Surrogate-model predictions

- ceria (CeO2), Sc atom occupying a Ce site next to Sr at a Ce site: ML-estimated HSE06 (remark: shallow levels aren't counted) thermodynamic charge transition level (0/-1) from the valence band 0.96 eV
- wurtzite AlN (P63mc), As on N's site next to interstitial vanadium (V, which isn't a vacancy): estimated HSE06 (remark: shallow levels aren't counted) trap level Et − Ev (3+/2+) 1.71 eV
- ZnTe (F-43m), substitutional Cl on the Te sublattice next to Sn in place of one Zn atom: surrogate HSE06 (remark: shallow levels aren't counted) (+3/+1) level measured from the valence band maximum 0.33 eV
- hafnon, HfSiO4, Al_Si-V_Si complex: ML-estimated HSE06 (remark: shallow levels aren't counted) E(0/-1) − E_VBM 1.22 eV
- sapphire (Al2O3), first-neighbour pair formed by a vacant Al site and a single Ta atom replacing Al: ML-estimated HSE06 (remark: shallow levels aren't counted) transition level above valence band (+1/0) 1.1 eV
- 4H-SiC, complex of substitutional Pd on the C site and a single Si atom replacing C at nearest-neighbour separation: ML-estimated HSE06 (remark: shallow levels aren't counted) ε(0/-1) above the valence band maximum 2.12 eV
- α-quartz SiO2, Ga occupying one Si site and one Ba atom in place of a host Si atom on neighbouring sites: ML-predicted HSE06 (remark: shallow levels aren't counted) thermodynamic charge transition level (+2/+1) from the valence band 0.16 eV
- tetragonal GeO2, complex of manganese in place of one germanium atom and a germanium vacancy: ML-predicted HSE06 (remark: shallow levels aren't counted) position of the +1/0 level above the VBM 0.99 eV
- silicon, Ag_Si-Li_i pair: ML-predicted HSE06 (remark: shallow levels aren't counted) 0/-1 ionization level above the VBM 0.77 eV
- monoclinic Ga2O3, substitutional Sc on the Ga site next to the Te-on-O substitution: ML-estimated HSE06 (remark: shallow levels aren't counted) transition level above valence band (+2/0) 1.71 eV
- cuprite Cu2O, substitutional beryllium on the copper sublattice paired with a S_O substitution: ML-HSE06 (remark: shallow levels aren't counted) location of ε(+1/0) above the valence band edge 1.49 eV
- zinc-blende BAs, complex of a H atom at an interstitial site and an extra, interstitial Mn atom: ML-HSE06 (remark: shallow levels aren't counted) +1/0 level relative to the VBM 0.22 eV
- β-Si3N4, Na_Si-Ti_Si complex: ML-HSE06 (remark: shallow levels aren't counted) 0/-1 level relative to the VBM 0.93 eV
- zinc-blende ZnS, O at an interstitial site paired with one Ti atom in place of a host Zn atom at nearest-neighbour distance: ML-estimated HSE06 (remark: shallow levels aren't counted) -1/-2 level relative to the VBM 2.97 eV
- HfO2 (Pca21), Lu_Hf substitutional defect in the first coordination shell of substitutional Li on the Hf site: ML-predicted HSE06 (remark: shallow levels aren't counted) thermodynamic 0/-1 level above the valence band 1.08 eV
- crystalline InGaZnO4, with Ga and Zn ordered in rows, 1NN complex of a single Ba atom replacing Zn with interstitial Cr: ML-HSE06 (remark: shallow levels aren't counted) (+1/0) level measured from the valence band maximum 2.77 eV
- wurtzite GaN (P63mc), complex of a Be_i interstitial and interstitial Cl: ML-HSE06 (remark: shallow levels aren't counted) transition level above valence band (+2/+1) 1.53 eV
- monoclinic ZrO2, complex of Ta substituting for Zr and an extra, interstitial N atom: ML-HSE06 (remark: shallow levels aren't counted) 0/-1 thermodynamic level (from VBM) 3.3 eV
- hexagonal BN, F on the N sublattice and one H atom in an interstitial position side by side: ML-HSE06 (remark: shallow levels aren't counted) E(0/-1) − E_VBM 4.95 eV
- bixbyite Y2O3, Ge substituting for Y adjacent to the Zn-on-Y substitution: estimated HSE06 (remark: shallow levels aren't counted) transition level above valence band (-2/-3) 5.34 eV
- hexagonal La2O3 (P-3m1), Hf on La's site next to Li on La's site: ML-estimated HSE06 (remark: shallow levels aren't counted) ε(-1/-3) − E_V 5.04 eV
- rhombohedral perovskite LaAlO3, calcium on the lanthanum site next to gallium in place of one lanthanum atom: ML-predicted HSE06 (remark: shallow levels aren't counted) +1/0 charge-state transition energy above the VBM 0.41 eV
- diamond-cubic Ge (Fd-3m), Sb on Ge's site next to interstitial vanadium (V, which isn't a vacancy): ML-HSE06 hybrid DFT (remark: shallow levels aren't counted) (+/0) level relative to the valence band maximum 0.63 eV
- 2H-WS2 (P63/mmc), one Al atom in place of a host W atom immediately neighbouring the N interstitial: ML-predicted HSE06 (remark: shallow levels aren't counted) 0/-2 thermodynamic level (from VBM) 0.47 eV